Estimates from a network trained on simulations for real and hypothetical materials.

Crystal  Symmetry  Case  Functional  Remark  Result
monoclinic Zn (zinc)  #12  dilute-limit Mn incorporation  ML-r2SCAN+rVV10  -  heat of solution from its element 0.18 eV
cubic scandium iron bismuth nitride (Sc7Fe4Bi2N4)  #221  (111) facet  ML-r2SCAN meta-GGA  -  surface energy 1.32 J/m²
amorphous SiO2/HfO2 with an oxide layer of 75% Be and 25% Ga  -  -  ML-r2SCAN meta-GGA  a learned potential made the glass; this method failed a lab check; the HfO2 is largely crystalline  threshold shift 0.136 V
Ti(0001) on MgTiO3(10−14) (ilmenite structure)  -  -  ML-r2SCAN+rVV10  this method failed a lab check  work of separation 2.70 J/m²
Cu0.84Nb0.16 metallic glass  -  -  ML-r2SCAN meta-GGA  a learned potential made the glass  formation energy 0.13 eV/atom
rhombohedral ruthenium hafnium oxide (RuHf15O48)  #148  -  ML-r2SCANh  -  estimated band gap 1.85 eV
monoclinic ordered Ge0.4375Si0.5625  #6  As-for-Ge substitution (AsGe)  ML-HSE06 hybrid DFT  further charges may be stable  transition level above valence band (0/-1) 1.16 eV
orthorhombic BaIrIn4 intermetallic  #51  In_{i} diffusion, path: the easiest  ML-r2SCAN on a learned potential's paths  -  migration barrier 0.25 eV
tetragonal SnGaLiSiN4  #82  -  ML-r2SCAN meta-GGA  -  shear modulus 93 GPa
KNa3MoO5  P1  -  ML-r2SCAN meta-GGA  -  hole mass 16.5 m_e
Rh-doped Mo at 650 K  -  -  ML-r2SCAN meta-GGA  -  free energy of segregation to grain boundaries -1.24 eV
orthorhombic LiMgSO4F  #62  (121) facet, from the bulk band edges  ML-r2SCAN meta-GGA  -  ionization energy 8.46 eV
orthorhombic strontium gallium telluride (Sr2Ga2Te5)  #61  (100) facet  ML-r2SCAN+rVV10  -  surface energy 0.44 J/m²
PbZrF6  Cmme  (001) surface, from the bulk band edges  ML-HSE06 hybrid DFT  -  ionization energy 7.95 eV
cubic CaTe(100) grown on trigonal MgI2(0001)  -  -  ML-r2SCAN+rVV10  this method failed a lab check  work of separation 0.22 J/m²
rhombohedral strontium magnesium zinc oxide (Sr12MgZn2O31)  #160  -  ML-HSE06 hybrid DFT  -  estimated band gap 4.37 eV
hexagonal Pt3Ag3Ga intermetallic  #187  (0001) facet  an ML model of the study of adsorption in HSE06 (starting from r2SCAN's structures)  -  adsorption energy of F by HSE06 0.52 eV
amorphous Si84La16 oxynitride with 33% N  -  -  ML-HSE06 hybrid DFT  a learned potential made the glass  estimated gap with tail states 4.48 eV
tetragonal lanthanum silver nitride (La6Ag3N2)  #139  -  ML-DFT (PBEsol)  -  bulk modulus 63 GPa
tetragonal ordered Mg0.5Hg0.25Zn0.25Se  #121  Rh-for-Mg substitution (RhMg)  ML-HSE06 hybrid DFT  further charges may be stable  transition level above valence band (+1/0) 0.77 eV
trigonal SnBaTeO6  #149  (0001) facet, from the bulk band edges  ML-HSE06 hybrid DFT  -  ionization energy 5.51 eV
Gd5Si3/ZnO(000-1) stack  -  -  ML-r2SCAN with HSE06 band edges  this method failed a lab check; 4f levels left out  electron barrier -0.10 eV
rhombohedral bismuth zinc oxide (BiZnO3)  #146  -  ML-r2SCAN meta-GGA  -  mean lattice thermal conductivity with one isotope of each element at 300 K by the Boltzmann equation in r2SCAN 1.88 W/(m K)
rhombohedral copper rhodium sulfide (CuRhS2)  #160  -  ML-HSE06 hybrid DFT  -  estimated band gap 1.14 eV
cubic CdTe(111)A grown on tetragonal Si3Ge(110) [diamond structure (100)]  -  -  ML-r2SCAN+rVV10  this method failed a lab check  work of separation 1.13 J/m²
monoclinic strontium lanthanum oxide (Sr3La4O9)  #9  -  ML-r2SCAN meta-GGA  -  electron effective mass 2.34 electron masses
monolayer MoS2 on W(111)  -  -  ML-r2SCAN+rVV10  -  unrelaxed work of separation 2.20 J/m²
cubic KCl(100)/orthorhombic PbZrO3(001) heterostructure  -  -  ML-r2SCAN+rVV10 with HSE06 band edges  -  valence offset (film less substrate) -1.46 eV
monoclinic NdTlSe2S7  #14  (010) facet  ML-r2SCAN+rVV10  -  surface energy 0.33 J/m²
orthorhombic Ge3B2Se9O  #58  -  ML-r2SCAN and r2SCAN+rVV10  -  static dielectric constant 7.3
La4Ga2Si3N6O6  Pnma  at 300 K  ML-r2SCAN meta-GGA  -  isotopically pure lattice thermal conductivity 2.77 W/(m K)
a-Al0.7Na0.3Ox  -  -  ML-r2SCAN+rVV10  a learned potential made the glass  density 2.71 g/cm³